Properties predicted by machine learning (not calculations):

Formula, Method, Remark, Result
In0.1875Ga0.8125Sb/CdS0.875Te0.125 on InAs(001), ML-HSE06 with spin–orbit coupling, this method failed a lab check, ΔEv (In0.1875Ga0.8125Sb relative to CdS0.875Te0.125) 1.54 eV
"Sn0.125Ge0.875/In0.0625Al0.4375Ga0.5P0.75Sb0.25 heterostructure, (110) orientation, at the in-plane lattice constant of Ge", ML-HSE06 with spin–orbit coupling, this method failed a lab check, ΔEv (Ge0.875Sn0.125 relative to In0.0625Al0.4375Ga0.5P0.75Sb0.25) 1.01 eV
Mg0.375Zn0.625O/GaN on ZnO(0001), ML-HSE06 with spin–orbit coupling, this method failed a lab check, ΔEv (Mg0.375Zn0.625O relative to GaN) -0.32 eV
"AlSb0.375As0.625/Ga0.9375Al0.0625As heterostructure, (001) orientation, at the in-plane lattice constant of GaAs", ML-HSE06 with spin–orbit coupling, this method failed a lab check, ΔEv (AlAs0.625Sb0.375 relative to Al0.0625Ga0.9375As) 0.17 eV
"Hg0.4375Mg0.5625S0.5Se0.5/Al0.6875Ga0.3125As0.4375Sb0.5625 heterostructure, (001) orientation, at the in-plane lattice constant of InP", ML-HSE06 with spin–orbit coupling, this method failed a lab check, ΔEv (Hg0.4375Mg0.5625S0.5Se0.5 relative to Al0.6875Ga0.3125As0.4375Sb0.5625) -1.38 eV
"AlSb0.1875P0.8125/AlP0.375As0.625 heterostructure, (001) orientation, at the in-plane lattice constant of GaAs", ML-HSE06 with spin–orbit coupling, this method failed a lab check, ΔEv (AlP0.8125Sb0.1875 relative to AlAs0.625P0.375) 0.25 eV
"In0.8125Al0.1875P0.8125Sb0.1875/AlSb0.625As0.375 heterostructure, (110) orientation, at the in-plane lattice constant of GaSb", ML-HSE06 with spin–orbit coupling, this method failed a lab check, ΔEv (In0.8125Al0.1875P0.8125Sb0.1875 relative to AlAs0.375Sb0.625) -0.14 eV
In0.25Ga0.75As0.3125Sb0.6875/In0.0625Al0.9375As on GaAs(001), ML-HSE06 with spin–orbit coupling, this method failed a lab check, ΔEv (In0.25Ga0.75As0.3125Sb0.6875 relative to In0.0625Al0.9375As) 1.48 eV
"ZnTe0.6875S0.3125/Zn0.5625Mg0.4375S0.625Te0.375 heterostructure, (001) orientation, at the in-plane lattice constant of In0.3125Ga0.6875P", ML-HSE06 with spin–orbit coupling, this method failed a lab check, ΔEv (ZnS0.3125Te0.6875 relative to Zn0.5625Mg0.4375S0.625Te0.375) 0.54 eV
"Ga0.125In0.875As/In0.25Al0.75As0.25Sb0.75 heterostructure, (001) orientation, at the in-plane lattice constant of InAs", ML-HSE06 with spin–orbit coupling, this method failed a lab check, ΔEv (In0.875Ga0.125As relative to In0.25Al0.75As0.25Sb0.75) -0.20 eV
"Cd0.375Zn0.625S/Ge0.875Si0.125 heterostructure, (001) orientation, at the in-plane lattice constant of GaAs", ML-HSE06 with spin–orbit coupling, this method failed a lab check, ΔEv (Zn0.625Cd0.375S relative to Si0.125Ge0.875) -1.92 eV
"Al0.9375Ga0.0625As0.5P0.5/Ge heterostructure, (001) orientation, at the in-plane lattice constant of InAs", ML-HSE06 with spin–orbit coupling, this method failed a lab check, ΔEv (Al0.9375Ga0.0625As0.5P0.5 relative to Ge) -1.05 eV
"Mg0.875Hg0.125S/In0.5625Al0.125Ga0.3125P heterostructure, (110) orientation, at the in-plane lattice constant of GaAs", ML-HSE06 with spin–orbit coupling, this method failed a lab check, ΔEv (Hg0.125Mg0.875S relative to In0.5625Al0.125Ga0.3125P) -1.61 eV
"Ge/In0.625Al0.375As0.8125Sb0.1875 heterostructure, (001) orientation, at the in-plane lattice constant of In0.0625Ga0.9375As", ML-HSE06 with spin–orbit coupling, this method failed a lab check, ΔEv (Ge relative to In0.625Al0.375As0.8125Sb0.1875) 0.26 eV
In0.125Ga0.875As0.1875Sb0.8125/CdSe on GaSb(110), ML-HSE06 with spin–orbit coupling, this method failed a lab check, ΔEv (In0.125Ga0.875As0.1875Sb0.8125 relative to CdSe) 1.42 eV
"In0.25Ga0.75P0.1875Sb0.8125/GaSb0.875As0.125 heterostructure, (110) orientation, at the in-plane lattice constant of InAs0.125P0.875", ML-HSE06 with spin–orbit coupling, this method failed a lab check, ΔEv (In0.25Ga0.75P0.1875Sb0.8125 relative to GaAs0.125Sb0.875) -0.03 eV
"Ga0.5625Al0.4375Sb/In0.1875Ga0.8125As0.8125P0.1875 heterostructure, (001) orientation, at the in-plane lattice constant of AlAs0.375P0.625", ML-HSE06 with spin–orbit coupling, this method failed a lab check, ΔEv (Al0.4375Ga0.5625Sb relative to In0.1875Ga0.8125As0.8125P0.1875) 1.02 eV
"Ga0.5625Al0.4375As/AlSb0.5As0.5 heterostructure, (110) orientation, at the in-plane lattice constant of In0.012Al0.988As", ML-HSE06 with spin–orbit coupling, this method failed a lab check, ΔEv (Al0.4375Ga0.5625As relative to AlAs0.5Sb0.5) -0.47 eV
"ZnS/GaSb heterostructure, (001) orientation, at the in-plane lattice constant of GaAs", ML-HSE06 with spin–orbit coupling, this method failed a lab check, ΔEv (ZnS relative to GaSb) -2.34 eV
"In0.4375Al0.5625As0.9375P0.0625/GaP0.625As0.375 heterostructure, (001) orientation, at the in-plane lattice constant of GaAs", ML-HSE06 with spin–orbit coupling, this method failed a lab check, ΔEv (In0.4375Al0.5625As0.9375P0.0625 relative to GaAs0.375P0.625) -0.02 eV
"In0.125Ga0.875As0.875P0.125/Zn0.875Mg0.125S0.5Se0.5 heterostructure, (110) orientation, at the in-plane lattice constant of GaAs", ML-HSE06 with spin–orbit coupling, this method failed a lab check, ΔEv (In0.125Ga0.875As0.875P0.125 relative to Zn0.875Mg0.125S0.5Se0.5) 1.28 eV
"Ge/Ge0.875Si0.125 heterostructure, (110) orientation, at the in-plane lattice constant of ZnSe", ML-HSE06 with spin–orbit coupling, this method failed a lab check, ΔEv (Ge relative to Si0.125Ge0.875) 0.06 eV
GaAs0.875P0.125/GaP0.6875Sb0.3125 on GaAs(001), ML-HSE06 with spin–orbit coupling, this method failed a lab check, ΔEv (GaAs0.875P0.125 relative to GaP0.6875Sb0.3125) -0.21 eV
GaAs/In0.9375Al0.0625P on GaAs(110), ML-HSE06 with spin–orbit coupling, this method failed a lab check, ΔEv (GaAs relative to In0.9375Al0.0625P) 0.27 eV
"Cd0.6875Zn0.3125Se/Sn0.125Ge0.875 heterostructure, (001) orientation, at the in-plane lattice constant of InP", ML-HSE06 with spin–orbit coupling, this method failed a lab check, ΔEv (Zn0.3125Cd0.6875Se relative to Ge0.875Sn0.125) -1.41 eV
GaAs0.3125Sb0.6875/In0.375Al0.5625Ga0.0625As on InP(001), ML-HSE06 with spin–orbit coupling, this method failed a lab check, ΔEv (GaAs0.3125Sb0.6875 relative to In0.375Al0.5625Ga0.0625As) 0.86 eV
"AlSb/Al0.5625In0.4375Sb heterostructure, (001) orientation, at the in-plane lattice constant of InAs", ML-HSE06 with spin–orbit coupling, this method failed a lab check, ΔEv (AlSb relative to In0.4375Al0.5625Sb) -0.32 eV
"CdS/AlSb0.875As0.125 heterostructure, (001) orientation, at the in-plane lattice constant of In0.75Ga0.25As", ML-HSE06 with spin–orbit coupling, this method failed a lab check, ΔEv (CdS relative to AlAs0.125Sb0.875) -1.68 eV
In0.375Al0.625As0.5P0.5/GaAs0.875P0.125 on GaAs(001), ML-HSE06 with spin–orbit coupling, this method failed a lab check, ΔEv (In0.375Al0.625As0.5P0.5 relative to GaAs0.875P0.125) -0.46 eV
"Al0.1875Ga0.8125As0.875P0.125/Al0.75Ga0.25As0.75P0.25 heterostructure, (110) orientation, at the in-plane lattice constant of AlSb", ML-HSE06 with spin–orbit coupling, this method failed a lab check, ΔEv (Al0.1875Ga0.8125As0.875P0.125 relative to Al0.75Ga0.25As0.75P0.25) 0.29 eV
ZnS0.3125Se0.5Te0.1875/In0.75Al0.25P on GaAs(001), ML-HSE06 with spin–orbit coupling, this method failed a lab check, ΔEv (ZnS0.3125Se0.5Te0.1875 relative to In0.75Al0.25P) -0.13 eV
"Ge0.96875Si0.03125/Ge heterostructure, (001) orientation, at the in-plane lattice constant of Si0.25Ge0.75", ML-HSE06 with spin–orbit coupling, this method failed a lab check, ΔEv (Si0.03125Ge0.96875 relative to Ge) -0.03 eV